Surrogate-model predictions

ML-estimated r2SCAN+rVV10 run on tetragonal HgCdTe2(100) [zincblende (110)] covered by chalcopyrite-type ZnSnSb2(110) finished: work of separation (WoS) = 0.94 J m-2